Values estimated by a neural network for materials that may not exist:

When CsRbCa2NpS6 (C2/m) is calculated with ML-HSE06, the predicted energy band gap is 2.11 eV.

When BeZnCd2S4 (P-1) is calculated with ML-HSE06, the predicted energy band gap is 3.05 eV.

We ran ML-HSE06 on Sm2IrB3 (P6/mmm) (remark: 4f levels left out) and found that its predicted energy band gap is 0.00 eV.

When TlRuF6 (R-3m) is calculated with ML-HSE06, the predicted energy band gap is 3.00 eV.

When stannite Cu2CdGeS4 is calculated with ML-HSE06, the predicted energy band gap is 1.64 eV.

When RbCdSbBr6 (P312) is calculated with ML-HSE06, the predicted energy band gap is 3.64 eV.

When CdHgTe2 (P-1) is calculated with ML-HSEsol, the predicted energy band gap is 1.14 eV.

When C18H22N8O2S2 (P-1) is calculated with ML-HSE06, the predicted energy band gap is 3.63 eV.